Rough figures, taken from calculations and perturbed at random.

The entry for Se substituting for Ge in the amorphous layer at the Ti0.50(Si,Ge)0.50/Si0.5Ge0.5 interface (site 3, coordinated by 3 Ti, 1 Ge and 2 Si, sample 1) records the approximate r2SCAN (VASP, relaxed) bulk-to-site segregation energy as about -1.8 eV.
Density functional theory with approximate r2SCAN (VASP, relaxed, k points: 4) puts the bulk-to-site segregation energy for B substituting for Si on the film side of the interface between Si and amorphous Ti0.50Si0.50 (sample 1, site 8, coordinated by 7 Ti and 1 Si) at about -0.8 eV.
Here the bulk-to-site segregation energy for P substituting for Si in plane 4 (site 1, 4 Si neighbors) at the a-Ti0.50Si0.50/Si interface, sample 3 is given by approximate HSE06+SOC as -0.38 eV.
For reference, the approximate HSE06+SOC bulk-to-site segregation energy for P substituting for Si in atomic layer 1 of the interface between amorphous Pt0.50Si0.50 and Si (site 1, coordinated by 2 Pt and 2 Si, sample 3) is about -1.3 eV.
Estimated bulk-to-site segregation energy for Sn substituting for Si in plane 5 (site 3, 4 Si neighbors) at the a-Ni0.50Si0.50/Si interface, sample 4 (approximate HSE06+SOC): 0.0 eV.
Property: bulk-to-site segregation energy; system: Al_Si at the a-Ti0.50Si0.50/Si contact (plane 3, site 3, 4 Si neighbours, wide sample 3); approximate HSE06+SOC value: about -1.31 eV.
Approximate r2SCAN (VASP, unrelaxed) predicts the bulk-to-site segregation energy for the boron interstitial at site 3 (1 Ti and 2 Si neighbours) in an amorphous Ti0.50Si0.50 contact layer on silicon (sample 6) to be -0.02 eV.
